# Estimates from a network trained on simulations for real and hypothetical materials (not calculations)

U3Os6C7N2 [P-31m]; ML-r2SCAN; cohesive energy (E_coh) 7.36 eV per atom
YS5Ag2 [Immm]; ML-r2SCAN; cohesive energy (E_coh) 3.73 eV per atom
VZn3Rh12 [P4/mmm]; ML-r2SCAN; cohesive energy (E_coh) 4.81 eV per atom
CaZn(CN2)2 [Imm2]; ML-r²SCAN+rVV10; cohesive energy (E_coh) 5.35 eV per atom
YZn3Pb3OF19 [R32]; ML-r2SCAN; cohesive energy (E_coh) 3.88 eV per atom
KTl4HgMo2RhSe11 [P-1]; ML-r2SCAN; cohesive energy (E_coh) 3.24 eV per atom
SrMgVO4(OH) [P-1]; ML-r2SCAN; cohesive energy (E_coh) 5.45 eV per atom
PdGa6Mg [P3m1]; ML-r2SCAN; cohesive energy (E_coh) 2.99 eV per atom
TaV5Mo6 [Immm]; ML-r2SCAN; cohesive energy (E_coh) 5.56 eV per atom
Ba2Ca3Ti2N6 [P-1]; ML-r2SCAN; cohesive energy (E_coh) 5.12 eV per atom
ScMg6In2 [P4/mmm]; ML-r2SCAN; cohesive energy (E_coh) 2.28 eV per atom
Fe3CoCu6Rh6 [P4mm]; ML-r2SCAN; cohesive energy (E_coh) 4.71 eV per atom
Ca3YNb3Pt4Pb [P-42m]; ML-r2SCAN; cohesive energy (E_coh) 5.32 eV per atom
Cr(NH3)F3 [Aem2]; ML-r²SCAN+rVV10; cohesive energy (E_coh) 4.01 eV per atom
Cs2KAu3As2 [R-3m]; ML-r²SCAN+rVV10; cohesive energy (E_coh) 3.08 eV per atom
LaSiCu2Al4 [I-4m2]; ML-r2SCAN; cohesive energy (E_coh) 4.24 eV per atom
Sn2La2O7 [Fddd]; ML-r²SCAN+rVV10; cohesive energy (E_coh) 6.05 eV per atom
V2RuSi3 [Amm2]; ML-r2SCAN; cohesive energy (E_coh) 5.46 eV per atom
Ti2NiGa [P4/mmm]; ML-r2SCAN; cohesive energy (E_coh) 4.64 eV per atom
MnV3H24Pd12 [P-1]; ML-r2SCAN; cohesive energy (E_coh) 3.17 eV per atom
SrCa2Zn3S2O4 [P-1]; ML-r2SCAN; cohesive energy (E_coh) 4.46 eV per atom
SrY [P4/nmm]; ML-r2SCAN; cohesive energy (E_coh) 2.85 eV per atom
Sr3Ni8Pt4Rh4Au2 [P-3m1]; ML-r2SCAN; cohesive energy (E_coh) 4.69 eV per atom
Y8Ga2Ni3 [C2/m]; ML-r2SCAN; cohesive energy (E_coh) 4.40 eV per atom